Surrogate-model predictions

When the Lu_Ga substitutional defect and substitutional Zn on the Ga site side by side in wurtzite GaN is calculated with estimated HSE06 (remark: shallow levels aren't counted), the transition level above valence band (0/-1) is 0.4 eV. We ran ML-predicted HSE06 on Nb at a Hf site paired with a C_i interstitial in monoclinic HfO2 (remark: shallow levels aren't counted) and found that its E(-2/-3) − E_VBM is 5.04 eV. When Mo replacing a Ga atom paired with Si in place of one O atom in β-Ga2O3 is calculated with ML-HSE06, the association energy for Mo_Ga(+1) + Si_O(+2) → Mo_Ga–Si_O(+3) is 0.06 eV. We ran surrogate HSE06 on Mn on Al's site next to N on O's site in α-Al2O3 and found that its binding energy when E_F lies at the conduction band's bottom is -1.03 eV. We ran ML-predicted r2SCAN on interstitial Cr in the +3 charge state in Hf0.5Zr0.5O2 in hafnia's polar orthorhombic form, with Hf and Zr in alternate (001) planes and found that its migration energy is 2.73 eV. When interstitially diffusing As with charge +3 in Si (diamond-cubic) is calculated with surrogate HSE06, the migration energy is 1.43 eV. We ran ML-predicted HSE06 on Ga at a C site next to a K atom at an interstitial site in diamond (C) and found that its binding energy (attraction positive) for Ga_C(-1) + K_i(+1) → Ga_C–K_i(0) is 1.26 eV. We ran ML-predicted HSE06 on the Se-on-O substitution paired with Al substituting for Zr at nearest-neighbour distance in m-ZrO2 (remark: shallow levels aren't counted) and found that its +1/-1 ionization level above the VBM is 2.08 eV. We ran ML-predicted HSE06 on the As_Se-Y_Zn pair in zinc-blende ZnSe (remark: shallow levels aren't counted) and found that its +1/0 thermodynamic level below the CBM is 2.28 eV. We ran ML-predicted HSE06 on a single Mo vacancy next to N at a site normally held by S in 2H-MoS2 [P63/mmc] (remark: shallow levels aren't counted) and found that its transition level below conduction band (0/-1) is 1.28 eV. We ran ML-estimated HSE06 on the nearest-neighbour configuration of the Mg-on-Ga substitution and Cu substituting for Ga in cubic GaAs and found that its binding energy (positive if they attract) (Cu_Ga(-1) + Mg_Ga(-1) → Cu_Ga–Mg_Ga(-2)) is -0.18 eV. When a complex of B in place of one Si atom and a F_i interstitial in orthorhombic Si2N2O is calculated with ML-HSE06, the pair binding energy (B_Si(0) + F_i(+1) → B_Si–F_i(+1)) is 1.45 eV. We ran surrogate HSE06 on the As_O-Ge_La pair in A-type La2O3 (remark: shallow levels aren't counted) and found that its transition level above valence band (+4/+2) is 2.1 eV. When the 1NN complex of the In-on-Ge substitution with Be on the Ge sublattice in germanium is calculated with ML-predicted HSE06, the pair binding energy (Be_Ge(-2) + In_Ge(-1) + h⁺ → Be_Ge–In_Ge(-2)) is -0.21 eV. We ran ML-estimated HSE06 on the Sr-on-Ti substitution directly beside the Ga-on-Ti substitution in anatase TiO2 and found that its binding energy (positive if they attract) (Ga_Ti(-1) + Sr_Ti(+2) → Ga_Ti–Sr_Ti(+1)) is 0.74 eV. We ran surrogate HSE06 on the +2 state of Hf interstitial in orthorhombic YF3 and found that its kinetic barrier to long-range diffusion is 1.82 eV. When a complex of Fe replacing a Zn atom and a Cu atom at an interstitial site in cubic ZnTe is calculated with ML-estimated HSE06, the binding energy for E_F pinned at the conduction band's bottom is 0.28 eV. We ran ML-predicted HSE06 on Si on C's site next to Sn on C's site in 4H-SiC [P63mc] (remark: shallow levels aren't counted) and found that its E(+1/0) − E_VBM is 1.18 eV. When the Hf_B-V_B pair carrying total charge -1 in zinc-blende BAs is calculated with estimated HSE06, the migration barrier is 3.74 eV. When Na on the Ga sublattice paired with substitutional W on the Ga site at nearest-neighbour distance in 3C-GaP is calculated with estimated HSE06 (remark: shallow levels aren't counted), the ε(+1/0) referenced to the valence band edge is 0.1 eV. We ran estimated HSE06 on a nearest-neighbor pair of the Zn vacancy and P in place of one Zn atom in wurtzite ZnO and found that its binding energy when E_F lies at mid-gap is 3.13 eV. When Re hopping via vacancies in BeO [P63mc] (wurtzite, on Be's site, paired with a vacancy of Be, charge 0) is calculated with ML-predicted r2SCAN, the migration barrier is 2.77 eV. When the I_Te-N_Te complex in cubic CdTe is calculated with ML-estimated HSE06, the energy lowering upon pairing, I_Te(+1) + N_Te(-1) → I_Te–N_Te(0) is 0.38 eV. When a complex of a Li_Al substitution and a nickel interstitial in wurtzite AlN is calculated with ML-predicted HSE06 (remark: shallow levels aren't counted), the +1/0 level relative to the VBM is 0.9 eV. When the P_O substitutional defect immediately neighbouring substitutional Zr on the Ge site in rutile GeO2 is calculated with ML-estimated HSE06, the defect-pair binding energy for P_O(+5) + Zr_Ge(0) + h⁺ → P_O–Zr_Ge(+6) is 0.69 eV. When the C_i defect and an extra C atom between lattice sites side by side in Cu2O [Pn-3m] is calculated with surrogate HSE06, the neutral-state association energy is 3.27 eV. We ran ML-HSE06 on Ga on O's site next to I on O's site in α-quartz SiO2 (remark: shallow levels aren't counted) and found that its ε(+2/+1) referenced to the valence band edge is 2.63 eV. When an extra, interstitial Mn atom beside a Hf_Si substitution in SiGe, ordered as zinc blende (the real alloy is random) is calculated with ML-HSE06, the binding energy of the +1 complex is 0.38 eV. We ran ML-HSE06 on the S-on-P substitution paired with a single Sc atom replacing In at nearest-neighbour distance in zinc-blende InP and found that its binding energy, neutral complex from neutral partners is 0.1 eV. We ran ML-HSE06 on Nb at an Y site beside I in place of one O atom in bixbyite Y2O3 (remark: shallow levels aren't counted) and found that its transition level above valence band (+3/+2) is 3.12 eV. We ran ML-HSE06 on lithium at a magnesium site paired with an extra, interstitial nitrogen atom in MgO [Fm-3m] (remark: shallow levels aren't counted) and found that its transition level above valence band (+1/0) is 1.71 eV.